A fitted model's guesses for known or invented materials.

[ML-r²SCAN] BaAg2GaS4 (space group #23): largest principal plasma frequency = 2.14 eV
[ML-r2SCAN+rVV10] Sr4Bi2Sb (space group #122): largest principal plasma frequency = 1.69 eV
[ML-r²SCAN] YSc2Au (space group Immm): largest principal plasma frequency = 4.14 eV
[ML-r²SCAN] Ni2Cr3Al (space group #166): largest principal plasma frequency = 2.55 eV
[ML-r²SCAN] Sr4Al3Ga6Ir (space group #26): largest principal plasma frequency = 3.56 eV
[ML-r²SCAN] Y7Ni6Sn5Rh2 (space group #71): largest principal plasma frequency = 3.53 eV
[ML-r²SCAN] Y3NbGa6Si2 (space group #187): largest principal plasma frequency = 2.89 eV
[ML-r²SCAN] Ni6SnS2 (space group #107): largest principal plasma frequency = 2.89 eV
[ML-r²SCAN] Sc2V3Co (space group Cmcm): largest principal plasma frequency = 2.81 eV
[ML-r²SCAN] LaGa4Pd5Pt4 (space group #175): largest principal plasma frequency = 3.78 eV
[ML-r²SCAN] WPd5As (space group #123): largest principal plasma frequency = 3.49 eV
[ML-r²SCAN] Ba3Al8Ag7 (space group #75): largest principal plasma frequency = 3.45 eV
[ML-r²SCAN] SrRhLi4 (space group #51): largest principal plasma frequency = 4.15 eV
[ML-r²SCAN] SrTa4Co4P3 (space group #156): largest principal plasma frequency = 2.18 eV
[ML-r²SCAN] Ir3Ag2 (space group #8): largest principal plasma frequency = 5.96 eV
[ML-r²SCAN] Sr2Pd4Sb3P (space group #115): largest principal plasma frequency = 4.45 eV
[ML-r²SCAN] Ba2YAlPd (space group #15): largest principal plasma frequency = 2.20 eV
[ML-r²SCAN] La2ZnRu2 (space group #15): largest principal plasma frequency = 2.47 eV
[ML-r²SCAN] Cu4SbP10 (space group R3m): largest principal plasma frequency = 3.01 eV
[ML-r²SCAN] Ti2AuGa3 (space group #194): largest principal plasma frequency = 3.10 eV
[ML-r²SCAN] La2Ga3Si (space group #69): largest principal plasma frequency = 3.66 eV
[ML-r2SCAN+rVV10] Sr2PdSb2 (space group P63mc): largest principal plasma frequency = 2.90 eV
[ML-r²SCAN] Ce5CuSn3 (space group #193): largest principal plasma frequency = 2.28 eV
[ML-r²SCAN] NdMg2As2 (space group #139): largest principal plasma frequency = 4.89 eV